ML estimates for possibly hypothetical materials (not simulated directly)

At the ML-r²SCAN+rVV10 level, a film of PrScO3(100) on hexagonal MoTe2(0001), coincidence cell 2 shows a shortest nearest-neighbor distance across the interface of 3.1 Å. According to ML-r²SCAN+rVV10, Ag2Ga2TeSe3 (C2, no. 5) (at 300 K) has a 90% thermal conductivity accumulation frequency of 105 cm⁻¹. At the ML-DFT (r2SCAN) level, PuBiO2 (R-3m, no. 166) shows a vibrational free energy at 298 K of -18 meV atom⁻¹. At the ML-r²SCAN shifted to the HSE06 gap level, SmRhO3 (Cmcm, no. 63) shows a refractive index extrapolated to infinite wavelength of 2.5. According to ML-DFT (r2SCAN), Cu2ZrSe4 (Imma, no. 74) has a product of resistivity and mean free path of 39 ×10⁻¹⁶ Ω m². At the ML-r²SCAN+U shifted to the HSE06 gap level, Sr2CrNbO6 (Fm-3m) shows an optical absorption edge at 1 μm⁻¹ (direct transitions only) of 4.3 eV. At the ML-r²SCAN shifted to the HSE06 gap + SOC level, PbSn(PO4)2 (C2/m, no. 12) shows a maximum theoretical PV efficiency for a 0.5-micrometer-thick absorber (direct absorption only) of 0 %. At the ML-DFT (r2SCAN) level, Hf4TiFeCo3Ir (P3, no. 143) shows a product of resistivity and mean free path of 22 ×10⁻¹⁶ Ω m². At the ML-HSE06 + SOC level, the GaN/InAlN (In content 6.25%) interface, strained to Al0.3125Ga0.6875N (10−10) shows a predicted band gap Eg of the first layer of 3.4 eV. According to ML-DFT (r2SCAN), Zr2CoCuSi2Ni2 (Pmc21, no. 26) has a L* of 77. According to ML-r²SCAN+rVV10, C12H11F2N5Sn2 (P-1, no. 2) has an energy difference between the first and second conduction bands of 0.1 eV. At the ML-r²SCAN+rVV10 level, CuAu(101) in contact with Al-terminated γ-LiAlO2-structured LiAlO2(101) shows an interlayer distance at the interface of 1.7 Å. According to ML-r²SCAN+rVV10, a film of YCuO2(11-22) on RbPrSe2(10-11) has a dipole-induced potential shift at the interface of 0.4 eV. According to ML-DFT (r2SCAN), Mg6Ag5Ge (P2/m, no. 10) has a transverse contraction ratio of 0.33. According to ML-DFT (r2SCAN), Ba9Sr25Ca4Ir3 (Pma2, no. 28) has an opaque-surface solar absorptance α_sol of 38 %. According to ML-DFT (r2SCAN), TiW4Si10 (I4/mmm, no. 139) has a predicted energy gap including spin-orbit interaction of 0.0 eV. According to ML-r²SCAN with HSE06 band edges, diamond(110) covered by TaC (remark: this method failed a lab check) has a p-SBH of 1.0 eV. According to ML-r²SCAN+rVV10 shifted to the HSE06 gap, Sr2ScInSe5 (Cmc21, no. 36) has a direct absorption coefficient at 589 nm of 0 per μm. At the ML-DFT (r2SCAN) level, Sr2IrSn3 (Cm) shows a L* of 76. At the ML-DFT (r2SCAN) level, Bi3O3(VO4) (R3m, no. 160) shows an ab-plane hole mass of 2.8 m0. According to ML-r²SCAN+rVV10, Ru2SnTe (Pmn21, no. 31) has a DOS at the Fermi level of 0.54 per eV per atom. At the ML-DFT (r2SCAN) level, Mn2Cr2FeNiGe2 (I-4m2, no. 119) shows an absorptive part of the interband relative permittivity at 3 eV of 19. At the ML-r²SCAN+rVV10 shifted to the HSE06 gap level, Fr7CsK4In4Cl24 (P21/c, no. 14) shows an optical absorption edge at 10 μm⁻¹ (direct transitions only) of 5.7 eV. At the ML-r²SCAN+rVV10 level, Si26H36In2O4 (P-1) shows a mass per unit volume of 1.7 g/cm^3.